# Surrogate-model predictions for known or invented materials

| compound | space group | case | method | remark | result |
|---|---|---|---|---|---|
| Ba4Au2AsP | P2/m, No. 10 | T/K = 300 | ML-r2SCAN+rVV10 | - | isotopically pure lattice thermal conductivity 1.23 W/(m K) |
| amorphous Al0.79Zr0.17Ti0.04Ox | - | - | ML-r2SCAN meta-GGA | a learned potential made the glass | low-frequency dielectric constant 11.5 |
| Cr2GeO8 | Cm, No. 8 | - | ML-r2SCAN+rVV10 | - | formation enthalpy -1.68 eV/atom |
| CsPbYBr6 | P312, No. 149 | - | ML-HSE06 hybrid DFT | - | predicted electronic band gap 4.83 eV |
| NaSbO3/SrHf0.5Sn0.5O3 heterojunction, strained to SrTiO3 (001) | - | - | an ML model of a dielectric-dependent hybrid with spin–orbit coupling | this method failed a lab check | valence band discontinuity ΔEv (positive if higher in the first layer) -0.21 eV |
| LaSi/InP(001) metal-semiconductor junction | - | - | ML-r2SCAN meta-GGA | - | γ_int -0.80 J/m2 |
| Nb11O14(AsO4)9 | P-3, No. 147 | - | ML-r2SCAN meta-GGA | - | effective mass of electrons 2.8 m_e |
| Hf3Rh2Zn3(10-10) surface | P-62m, No. 189 | - | an ML model of the study of adsorption in HSE06+D4 (starting from r2SCAN's structures) | - | energy of adsorption of CO from the D4-corrected HSE06 hybrid functional -2.36 eV |
| amorphous S0.69Ag0.31 | - | - | ML-r2SCAN+rVV10 | a learned potential made the glass | Young's modulus 29.6 GPa |
| Ba0.5Sr0.5HfO3/PbZrO3 heterojunction, strained to SrZr0.75Sn0.25O3 (001) | - | - | an ML model of a dielectric-dependent hybrid with spin–orbit coupling | this method failed a lab check | valence band discontinuity ΔEv (positive if higher in the first layer) -1.23 eV |
| RbLaGeO4 | P4/nmm, No. 129 | - | ML-r2SCAN meta-GGA | - | predicted electronic band gap 3.92 eV |
| C24H18Cu2Te2N4O3 | C2, No. 5 | vacancy on the H sublattice | ML-HSE06 hybrid DFT | further charges may be stable | acceptor ionization energy (-/0) 1.36 eV |
| AgSr2InSe4 | Cm, No. 8 | - | ML-r2SCAN meta-GGA | - | effective mass of electrons 0.203 m_e |
| SiO2/HfO2 (amorphous, oxide dipole layer with Sc/Sm = 75/25) | - | - | ML-r2SCAN meta-GGA | a learned potential made the glass; this method failed a lab check; the HfO2 is largely crystalline | Vth change -0.225 V |
| BaPd2S4 | P21/m, No. 11 | F replacing S | ML-r2SCAN with HSE06 band edges | further charges may be stable | acceptor ionization energy (-/0) 0.86 eV |
| BaCaMg4N4 | P21/m | - | ML-HSE06 hybrid DFT | - | formation enthalpy -0.72 eV/atom |
| amorphous Si0.54Sr0.3Al0.11Y0.05Ox | - | - | an ML model of a learned potential | - | specific mass 3.22 g/cm3 |
| cobalt monoxide | P212121, No. 19 | interstitial Co | ML-HSE06 hybrid DFT | further charges may be stable | acceptor ionization energy (-/0) 2.63 eV |
| BaY2TiO6 | P42/n, No. 86 | - | ML-r2SCAN meta-GGA | - | predicted electronic band gap 3.47 eV |
| Zn0.8125Mg0.1875Se0.5625Te0.4375/InAlAs (In fraction 0.5625) heterojunction, strained to InP (001) | - | - | ML-HSE06 with spin–orbit coupling | this method failed a lab check | valence band discontinuity ΔEv (positive if higher in the first layer) -0.30 eV |
| CuP2Se6 | C2/c | - | ML-r2SCAN+rVV10 | - | bare plasma frequency ωpl 1.28 eV |
| 1L-arsenene in contact with Fe(100) | - | - | ML-r2SCAN+rVV10 with HSE06 band edges | this method failed a lab check | electron Schottky barrier 0.86 eV |
| CsLiHfS3 | Cmcm, No. 63 | antisite Hf on the Li sublattice | ML-r2SCAN with HSE06 band edges | further charges may be stable | (0/+) CTL above the VBM 2.57 eV |
| amorphous Ge11In6S75Al8 | - | - | ML-r2SCAN with HSE06's shift | a learned potential made the glass; this method failed a lab check | predicted Tauc optical gap 2.21 eV |